Values estimated by a neural network for known or invented materials (not simulated directly).

formula & symmetry & system & theory & remark & result \\
\hline
SmY$_2$Ni & No. 62 & - & ML-DFT-r2SCAN & 4f levels left out & estimated E$_g$ 0.00 eV \\
SrAc$_9$OC$_8$H & No. 139 & - & ML-r²SCAN+rVV10 & - & estimated E$_g$ 0.00 eV \\
NiIr$_3$(013) & No. 47 & - & ML-DFT-r2SCAN & - & r2SCAN-calculated nitrogen adsorption energy ΔE_N -0.54 eV \\
a-Er$_{0.6}$Sc$_{0.4}$O$_{1.5}$ on top of GaN & - & - & ML-r²SCAN with hybrid band edges & a learned potential made the glass; this method failed a lab check; 4f levels left out & electron tunneling barrier 1.51 eV \\
AgGaTeS & No. 9 & - & ML-r²SCAN+rVV10 & - & elastic shear modulus 18.0 GPa \\
non-crystalline silicon aluminum tantalum oxynitride (Al/(Si+Al+Ta) = 0.27, Ta/(Si+Al+Ta) = 0.12, N/(N+O) = 0.4) & - & - & an ML model of a learned potential & - & density 3.55 g/cc \\
Au(001) on YTaO4(010) (M′-fergusonite structure) & - & - & ML-r²SCAN+rVV10 with HSE06 band edges & - & Schottky barrier to the conduction band 1.76 eV \\
Cu(111)/TiS$_3$ monolayer junction & - & - & ML-r²SCAN+rVV10 & - & work of separation without relaxation 1.35 J/m² \\
AuPb$_3$ & No. 121 & - & ML-DFT-r2SCAN & - & elastic shear modulus 10.4 GPa \\
Nb$_5$As$_6$Pd$_5$ & No. 62 & - & ML-DFT-PBEsol & - & bulk elastic modulus 174 GPa \\
CsNa$_2$LiGe$_3$Si & No. 62 & - & ML-DFT-r2SCAN & - & heat of formation -0.24 eV/atom \\
LaAlTeO$_6$ & No. 163 & - & ML-DFT-r2SCAN & - & high-frequency dielectric constant ε$_∞$ 3.51 \\
Be$_2$P$_2$Se$_6$ & No. 12 & - & ML-r²SCAN+rVV10 & - & hole effective mass 0.84 m₀ \\
GaP & No. 216 & Mg$_{Ga}$ center & ML-DFT-HSE06 & further charges may be stable & trap level E$_t$ − E$_v$ (0/−1) 0.05 eV \\
Ni$_4$Ga$_3$Zr & No. 146 & - & ML-DFT-PBEsol & - & room-temperature resistivity 33.0 uOhm cm \\
Ta$_{15}$Ru$_8$W$_2$(107) & No. 139 & - & ML-DFT-r2SCAN & - & surface energy σ 2.91 J/m² \\
Sr$_{11}$Ca$_3$Si$_2$Ni$_4$O$_{12}$ & No. 6 & - & ML-DFT-r2SCAN & - & plasma energy 1.30 eV \\
orthorhombic NaMgF$_3$(010) grown on trigonal AlPO$_4$(10$\bar{1}$0), fit 2 & - & - & ML-r²SCAN+rVV10 with HSE06 band edges & - & valence-band edge of NaMgF$_3$ above that of AlPO$_4$ 0.62 eV \\
YIn$_3$S$_4$ & No. 166 & - & ML-r²SCAN+rVV10 & - & elastic shear modulus 23.4 GPa \\
Rb$_4$SrCa$_3$Bi$_4$ & No. 62 & - & ML-DFT-r2SCAN & - & effective mass of electrons 0.181 m₀ \\
Mg2Rh2Ge & Immm & (011) surface & ML-DFT-r2SCAN & - & surface energy σ 1.29 J/m² \\
Ta-Si-Y-Ti-O glass (cation ratio Ta:Si:Y:Ti = 53:26:12:9) & - & - & ML-DFT-r2SCAN & a learned potential made the glass & energy of formation -3.02 eV/atom \\
ErMg$_{13}$Ti$_2$Po & No. 12 & - & ML-DFT-r2SCAN & - & room-temperature resistivity 54 uOhm cm \\
Be$_2$GeON$_2$ & No. 26 & - & ML-DFT-HSE06 & - & estimated E$_g$ 5.34 eV \\
RbErS$_2$ & No. 194 & migration of the Rb vacancy, ion charge: 1, path: the easiest & ML-r²SCAN+rVV10 on a learned potential's paths & - & E$_m$ 0.56 eV \\
Tl$_5$PaSe$_5$ & No. 12 & - & ML-r²SCAN+rVV10 & - & hole effective mass 1.00 m₀ \\
tetragonal NbP(101)/hexagonal Nb$_3$S$_4$(11$\bar{2}$0) & - & - & ML-r²SCAN+rVV10 & this method failed a lab check & separation work 1.74 J/m² \\
a-SiO$_2$–NiNb interface & - & - & ML-DFT-r2SCAN & a learned potential made the glass & ideal work of separation with unrelaxed surfaces 1.41 J/m² \\
tetragonal TaRu(101)/orthorhombic SiSe$_2$(010) Schottky contact & - & - & ML-r²SCAN+rVV10 with HSE06 band edges & this method failed a lab check & Schottky barrier to the conduction band 1.18 eV \\
germanium-tellurium-sulfur glass (29 at.% Ge, 10 at.% Te and 61 at.% S) & - & - & ML-r²SCAN+rVV10 & a learned potential made the glass & formation energy E$_f$ -0.22 eV/atom \\
Sr2CuH5 & Ama2 & (010) surface, from the bulk band edges & ML-DFT-HSE06 & - & ionization energy 4.05 eV \\
P4/nmm BaHfN2(001) on Fd-3m Ge(100) & - & - & ML-r²SCAN+rVV10 & this method failed a lab check & separation work 1.24 J/m² \\